Every entry in this file is a machine-learned estimate of what the listed functional would return, not a calculated or measured result. Some random noise has been added.

With exchange and correlation described by surrogate r2SCAN+rVV10, the work of separation for the TiN(001)/rutile-type OsO2(110) interface after the addition of an amount of N equivalent to 0.20 ML (remark: this method has passed no lab check, and failed one on pairs that react) is 2.87 J/m².
For an interface holding N at a coverage of 0.44 ML between NiAl(110) and N-ended ε-Fe2N-type Ta2N(-12-11) (remark: this method has passed no lab check, and failed one on pairs that react), the surrogate r2SCAN+rVV10 separation energy per unit area (after relaxation, impurity kept on the side that minimizes the energy) is 2.64 J/m2.
Our surrogate r2SCAN estimate of the relaxed work of separation (cost per unit area of detaching the film, with the impurity on the more favourable face) for AgMg(110) deposited over B at a coverage of 0.42 ML on LaScO3(100) (orthorhombic perovskite structure) (remark: not checked against measurements) is 1.6 J/m2.
For the interfacial work of separation for TiN(001) in contact with tungsten carbide-type TaN(10-10) across an interface containing Cr at 7.1 atoms per nm² (remark: this method has passed no lab check, and failed one on pairs that react), the surrogate r2SCAN+rVV10 value is 2.87 J/m².
For a system consisting of an overlayer of Na(110) on B-ended rhombohedral MoB2-type MoB2(0001) with 2.8 Zr atoms per square nanometre at the buried interface (remark: not checked against measurements), the surrogate r2SCAN relaxed separation energy per unit area is 1.5 J/m².
In this work, the relaxed work of adhesion for AlF3(01-12) (rhombohedral trifluoride structure) coated with TiAl(101), with 9.0 atoms of Cl per square nanometre at the boundary (remark: not checked against measurements) at the surrogate r2SCAN level is 0.0 J/m².
What does surrogate r2SCAN+rVV10 give for the relaxed separation work of Co(0001) deposited over an amount of S equivalent to 0.44 ML on Ti-ended Ti5Si3(0001) (Mn5Si3 structure) (remark: this method has passed no lab check, and failed one on pairs that react)? 2.18 J/m².
Applied to the Ir(001)/zabuyelite-type Li2CO3(001) stack with F at 5.8 atoms per nm² between the layers (remark: not checked against measurements), surrogate r2SCAN gives the relaxed separation energy per unit area as 0.25 J/m².
Note on an overlayer of Ag(111) on Ti-ended Ti2AlC(0001) (211 MAX structure) with Cl at 0.56 monolayer coverage at the buried interface (remark: this method has passed no lab check, and failed one on pairs that react): work of separation with surrogate r2SCAN+rVV10 is 0.6 J/m².
Evaluating the interfacial work of separation (both surfaces relaxed, impurity retained by the one that binds it more strongly) for Nb(110) on anti-CdI2-type Ta2C(01-11) with an amount of N equivalent to 0.25 ML between them (remark: not checked against measurements) with surrogate r2SCAN gives 3.4 J/m2.
Next is the Ru(0001)/rutile-type SnO2(110) interface after the addition of 0.40 ML of S (remark: this method failed a lab check: a work of adhesion's change between two substrates), where surrogate r2SCAN+rVV10 puts the interfacial work of separation at about 0.4 J/m².
Note on the interface between Sn(100) and TiN(001) (rock salt structure) containing 1.3e15 atoms/cm² of B (remark: not checked against measurements): interfacial work of separation (both surfaces relaxed, impurity retained by the one that binds it more strongly) with surrogate r2SCAN is 1.3 J/m2.
